Estimates from a network trained on simulations for real and hypothetical materials (not calculations)

Calculations on a V(Sn) center in K4IrCuSn9 (Fmm2) with ML-HSE (remark: further charges may be stable) yield a (0/−) level relative to the valence band maximum of 0.62 eV.